At the ML model of the study of adsorption in HSE06 (starting from r2SCAN's structures) level, the (11-20) surface of Ge3S5 (R-3m) shows a hybrid-DFT (HSE06) adsorption energy for *H of -0.13 eV. According to ML-RPBE, the (11-21) surface of Sc5Ge2Ir2Se13O (P31m) has a H adsorption energy (RPBE) of -0.47 eV. At the ML-RPBE level, the (112) face of orthorhombic GdFe2GeC (Cmcm) shows a C adsorption energy (RPBE) of 1.71 eV. At the ML model of the study of adsorption in HSE06+D4 (starting from r2SCAN's structures) level, the (100) surface of MgSn3Te4 (P-43m) shows an adsorption energy E_ads of CO calculated using HSE06 with the D4 dispersion correction of -0.27 eV. According to ML-RPBE, the (131) face of monoclinic zirconium zinc carbide (Zr2ZnC) (C2/m) has a H adsorption energy (RPBE) of -0.87 eV. At the ML model of the study of adsorption in HSE06 (starting from r2SCAN's structures) level, the (011) face of orthorhombic Y5Ti18SiSe4S19 (C222) shows a hybrid-DFT (HSE06) adsorption energy for *S of -2.58 eV. At the ML-DFT-r2SCAN level, the (101) face of tetragonal Fe2CoCu3Si2Ni2 (I4/mmm) shows a fluorine adsorption energy calculated with the r²SCAN functional of -1.13 eV. According to ML-RPBE, the (0001) face of rhombohedral scandium titanium nitride (Sc5TiN5) (R-3m) has a H adsorption energy (RPBE) of -1.23 eV. According to ML-RPBE, the (110) face of monoclinic intermetallic V2ZnGa2Ir (C2/c) has a S adsorption energy (RPBE) of -1.74 eV. At the ML model of the study of adsorption in HSE06+D4 (starting from r2SCAN's structures) level, the (0001) face of hexagonal intermetallic Ho2V3Ir4 (P6_3/mmc) shows an energy of adsorption of chlorine from D4-corrected HSE06 of -2.77 eV. According to ML-RPBE, the (110) surface of Ta2FeSi (Fm-3m) has a H adsorption energy (RPBE) of -0.79 eV. According to ML-RPBE, the (10-12) surface of WSe (P-6m2) has a N adsorption energy (RPBE) of -0.40 eV. At the ML-RPBE level, the (012) face of orthorhombic intermetallic Y2Cu2Pb (Cmmm) shows a RPBE-calculated adsorption energy E_ads for CO of -1.18 eV. According to ML-DFT-r2SCAN, the (021) face of orthorhombic hafnium vanadium boride (HfVB3) (Cmcm) has an adsorption energy of H2O calculated with the r²SCAN functional of -1.12 eV. According to ML-DFT-r2SCAN, the (21-34) face of rhombohedral zirconium oxide (Zr3O) (R-3) has a hydrogen adsorption energy calculated with the r²SCAN functional of -1.33 eV. According to ML-RPBE, the (131) face of orthorhombic V7Ge2Sb6Pd6Rh2Au (Cmmm) has a H adsorption energy (RPBE) of -0.33 eV. At the ML model of the study of adsorption in HSE06 (starting from r2SCAN's structures) level, the (11-22) face of hexagonal scandium titanium arsenide (Sc3Ti2As3) (P6_3/mcm) shows a HSE06 adsorption energy of H2O of -1.32 eV. According to ML-BEEF-vdW, on RPBE's structures, the (110) face of cubic intermetallic Co3ZnAl4 (Im-3m) has a BEEF-vdW adsorption energy of CH3 of 0.86 eV. At the ML-RPBE level, the (10-11) face of rhombohedral intermetallic CaYMg17 (R3m) shows a S adsorption energy (RPBE) of -2.42 eV. At the ML-RPBE level, the (100) face of tetragonal intermetallic Hf2AuZn2 (P4/mbm) shows a N adsorption energy (RPBE) of -2.29 eV. At the ML-DFT-r2SCAN level, the (0001) surface of Cu6GaAl (P-6m2) shows a nitrogen adsorption energy calculated with the r²SCAN functional of 0.69 eV. According to ML-RPBE, the (110) surface of Ni2ZrIn (Fm-3m) has a RPBE-calculated adsorption energy E_ads for OH of -1.25 eV. At the ML-RPBE level, the (01-11) face of trigonal intermetallic Y2PdAl6 (P-3m1) shows a RPBE-calculated adsorption energy E_ads for OH of -1.47 eV. According to ML-DFT-r2SCAN, the (10-1) face of monoclinic ZnCu2Sn6Ir2Rh4 (C2/m) has a sulfur adsorption energy calculated with the r²SCAN functional of -1.37 eV. At the ML-RPBE level, the (001) face of tetragonal intermetallic Y3Pd4 (I4/mmm) shows an O adsorption energy (RPBE) of -1.55 eV. At the ML model of the study of adsorption in HSE06 (starting from r2SCAN+rVV10's structures) level, the (110) face of monoclinic Li3Ta5CdAgW11 (P2_1/m) shows a hybrid-DFT (HSE06) adsorption energy for *S of -3.23 eV. At the ML model of the study of adsorption in HSE06 (starting from r2SCAN's structures) level, the (110) face of monoclinic scandium selenide (Sc5Se8) (C2/m) shows a hybrid-DFT (HSE06) adsorption energy for *H of -0.35 eV. According to ML-RPBE, the (100) face of tetragonal magnesium zirconium carbide (MgZr3C4) (I4/mmm) has a N adsorption energy (RPBE) of -0.94 eV. According to ML-DFT-r2SCAN, the (201) face of tetragonal intermetallic Ce2Ni2Sc (P4/mbm) has a nitrogen adsorption energy calculated with the r²SCAN functional of -2.59 eV. According to ML-RPBE, the (201) face of tetragonal intermetallic EuRh2Sn2 (P4/mbm) has a RPBE-calculated adsorption energy E_ads for CO of -1.66 eV. According to ML-DFT-r2SCAN, the (100) face of orthorhombic Hf4SiN2H (Cmcm) has an adsorption energy of H2O calculated with the r²SCAN functional of -1.09 eV. According to ML-DFT-r2SCAN, the (01-12) face of rhombohedral Gd3SbTe2 (R-3m) has a hydrogen adsorption energy calculated with the r²SCAN functional of -0.57 eV.